## Rb₂Rh(SO₄)₂·6H₂O (No. 14)
ML-r2SCAN+U results
predicted electronic band gap: 1.51 eV

## Ag1 In2 S8 Sc1 Sn2 (No. 5)
ML-DFT (r2SCAN) results
shear elastic modulus: 22.6 GPa

## glassy B₂₉Co₃₁Fe₄₀
ML-DFT (r2SCAN) results
remark: a learned potential made the glass
formation energy: -0.02 eV atom⁻¹

## Ce1 Cs1 O4 (No. 123)
ML-DFT (r2SCAN) results
effective hole mass: 2.09 m₀

## Si₀.₇B₀.₂Zr₀.₁O₁.₉ glass
ML-r2SCAN+rVV10 results
remark: a learned potential made the glass
formation energy: -2.95 eV atom⁻¹

## HoCrO4 (I41/a)
ML-r2SCAN+rVV10 results
ΔEf: -2.91 eV atom⁻¹

## a-Hf₀.₆Y₀.₄O₁.₅₄N₀.₁₇/GaN interface
ML-r2SCAN with hybrid band edges results
remark: a learned potential made the glass; this method failed a lab check
electron injection barrier: 1.55 eV

## Ba2Tl2CoFeO8 (Amm2)
ML-hybrid DFT (HSE06) results
ΔEf: -1.57 eV atom⁻¹

## ordered ZnTe₀.₅Se₀.₅ (No. 160), substitutional fluorine on the tellurium site (F_Te)
an ML model of the study of a defect (r2SCAN+rVV10, against HSE06's band edges, with one trapped carrier's self-interaction removed) results
remark: further charges may be stable
defect formation enthalpy at mid-gap EF under the growth conditions most favourable to the defect: 1.20 eV

## Co1 Mn3 Ta2 (No. 166)
ML-DFT (r2SCAN) results
ωp: 2.70 eV

## B2 Fe1 V1 (No. 51)
ML-DFT (r2SCAN) results
bulk resistivity at room temperature: 26.1 μΩ-cm

## amorphous Si57Y27Al16 oxynitride with 23% N
ML-DFT (r2SCAN) results
remark: a learned potential made the glass
formation energy: -2.72 eV atom⁻¹